triclinic Rb2LiAgSe2 in P1 was studied in ML-r2SCAN+rVV10, where its average electron effective mass equals 0.31 mₑ. AgIF2 in R-3m was studied in ML-r2SCAN+rVV10, where its average electron effective mass equals 0.49 mₑ.